LiUO2(AsO4)·4H2O in P4/n by ML-HSE -> estimated VBM–CBM gap 4.89 eV
GaBeAsTe in P3m1 by ML-HSEsol -> estimated VBM–CBM gap 1.56 eV